compound & symmetry & method & result \\
\hline
yttrium nickel carbide Y$_4$Ni$_{13}$C$_4$ & I$\bar{4}$m2, #119 & ML-r²SCAN & plasma frequency 1.83 eV \\
W-Zr-Rh compound W$_2$Zr$_3$Rh$_3$ & Immm, #71 & ML-r²SCAN & plasma frequency 4.23 eV \\
V-Ti-Pt compound V$_2$TiPt$_3$ & Pmm2, #25 & ML-r²SCAN & plasma frequency 3.21 eV \\
hafnium calcium oxide HfCa$_2$O & R3m, #160 & ML-r²SCAN, from the Fermi surface & mean plasma frequency 2.70 eV \\
ZrTi$_2$V$_3$MoW$_2$ & P1, #1 & ML-r²SCAN & plasma frequency 2.93 eV \\
Mg$_8$Co$_{16}$Ir$_2$PdRh$_6$ & Amm2, #38 & ML-r²SCAN & plasma frequency 3.62 eV \\
LiNb$_2$Cu$_4$Pt$_5$Rh$_9$ & P$\bar{3}$m1, #164 & ML-r²SCAN & plasma frequency 4.16 eV \\
ordered Cs$_{0.5}$K$_{0.5}$Rh$_3$O$_6$ & Pmm2, #25 & ML-r²SCAN & plasma frequency 1.33 eV \\